Learned estimates of DFT results for materials that may not exist (not simulated directly).

ReSi on top of 6H-SiC(0001); ML-r2SCAN with HSE06 band edges (remark: this method failed a lab check); Schottky barrier Φ$_{n}$ 1.03 eV
NbSn$_{2}$ on top of Si(001), with Pt segregated at the interface; ML-r2SCAN with HSE06 band edges (remark: this method failed a lab check); Schottky barrier Φ$_{n}$ 0.61 eV
NbS on top of ZnS(001); ML-r2SCAN with HSE06 band edges (remark: this method failed a lab check); Schottky barrier Φ$_{n}$ 1.44 eV
NbH$_{2}$ on top of AlN(0001); ML-r2SCAN with HSE06 band edges (remark: this method failed a lab check); Schottky barrier Φ$_{n}$ 1.75 eV
NbB$_{2}$ on top of GaN(000$\bar{1}$); ML-r2SCAN with HSE06 band edges (remark: this method failed a lab check); Schottky barrier Φ$_{n}$ 0.94 eV
InBi on top of InGaP$_{2}$(001); ML-r2SCAN with HSE06 band edges (remark: this method failed a lab check); Schottky barrier Φ$_{n}$ 1.06 eV
Pt$_{2}$Si on top of Ge(110); ML-r2SCAN with HSE06 band edges (remark: this method failed a lab check); Schottky barrier Φ$_{n}$ 0.63 eV
YPb2 on Si(001), with segregated Ge; ML-r2SCAN with HSE06 band edges (remark: this method failed a lab check); Schottky barrier Φ$_{n}$ 0.16 eV
ScZn on top of AlN(10$\bar{1}$0); ML-r2SCAN with HSE06 band edges (remark: this method failed a lab check); Schottky barrier Φ$_{n}$ 2.46 eV
PdSn$_{4}$ on top of SiGe(110); ML-r2SCAN with HSE06 band edges (remark: this method failed a lab check); Schottky barrier Φ$_{n}$ 0.84 eV
TiRu on top of α-Ga$_{2}$O$_{3}$(0001); ML-r2SCAN with HSE06 band edges (remark: this method failed a lab check); Schottky barrier Φ$_{n}$ 0.24 eV
PdCu$_{3}$ on top of CdS(000$\bar{1}$); ML-r2SCAN with HSE06 band edges (remark: this method failed a lab check); Schottky barrier Φ$_{n}$ 0.40 eV
YB$_{2}$ on top of AlSb(001); ML-r2SCAN with HSE06 band edges (remark: this method failed a lab check); Schottky barrier Φ$_{n}$ 0.83 eV
MoNi$_{4}$ on top of 4H-SiC(0001); ML-r2SCAN with HSE06 band edges (remark: this method failed a lab check); Schottky barrier Φ$_{n}$ 1.54 eV
TiB on top of AlN(0001); ML-r2SCAN with HSE06 band edges (remark: this method failed a lab check); Schottky barrier Φ$_{n}$ 2.92 eV
ScP on top of SiGe(001); ML-r2SCAN with HSE06 band edges (remark: this method failed a lab check); Schottky barrier Φ$_{n}$ 0.45 eV
Mg$_{2}$La on top of Si(110); ML-r2SCAN with HSE06 band edges (remark: this method failed a lab check); Schottky barrier Φ$_{n}$ 0.42 eV
ScCu2Ga on BeTe(001); ML-r2SCAN with HSE06 band edges (remark: this method failed a lab check); Schottky barrier Φ$_{n}$ 1.40 eV
ZrGe2 on β-Ga2O3(100); ML-r2SCAN with HSE06 band edges (remark: this method failed a lab check); Schottky barrier Φ$_{n}$ 0.22 eV
Hf2Au on 3C-SiC(001); ML-r2SCAN with HSE06 band edges (remark: this method failed a lab check); Schottky barrier Φ$_{n}$ 0.25 eV
NbH$_{2}$ on top of ZnO(0001); ML-r2SCAN with HSE06 band edges (remark: this method failed a lab check); Schottky barrier Φ$_{n}$ -0.15 eV
HfNi2Ga on GaAs(001); ML-r2SCAN with HSE06 band edges (remark: this method failed a lab check); Schottky barrier Φ$_{n}$ 0.52 eV
La$_{3}$Sn$_{7}$ on top of Ga$_{2}$AsP(001); ML-r2SCAN with HSE06 band edges (remark: this method failed a lab check); Schottky barrier Φ$_{n}$ 0.92 eV
ZrGa$_{2}$ on top of AlN(10$\bar{1}$0); ML-r2SCAN with HSE06 band edges (remark: this method failed a lab check); Schottky barrier Φ$_{n}$ 2.41 eV
YSe on InP(001); ML-r2SCAN with HSE06 band edges (remark: this method failed a lab check); Schottky barrier Φ$_{n}$ 0.32 eV
Zn on H-terminated diamond(001); ML-r2SCAN with HSE06 band edges (remark: this method failed a lab check); Schottky barrier Φ$_{n}$ 4.91 eV
ScAg on top of AlN(0001); ML-r2SCAN with HSE06 band edges (remark: this method failed a lab check); Schottky barrier Φ$_{n}$ 2.94 eV
Y$_{5}$Si$_{3}$ on top of GaN(0001); ML-r2SCAN with HSE06 band edges (remark: this method failed a lab check); Schottky barrier Φ$_{n}$ 0.52 eV
NbNi$_{3}$ on top of Si(001); ML-r2SCAN with HSE06 band edges (remark: this method failed a lab check); Schottky barrier Φ$_{n}$ 0.50 eV
Er$_{5}$Ga$_{3}$ on top of β-Ga$_{2}$O$_{3}$(100); ML-r2SCAN with HSE06 band edges (remark: this method failed a lab check; 4f levels left out); Schottky barrier Φ$_{n}$ -0.03 eV
MnB on top of GaN(0001); ML-r2SCAN with HSE06 band edges (remark: this method failed a lab check); Schottky barrier Φ$_{n}$ 0.99 eV
ScGa on top of GaP(001); ML-r2SCAN with HSE06 band edges (remark: this method failed a lab check); Schottky barrier Φ$_{n}$ 0.91 eV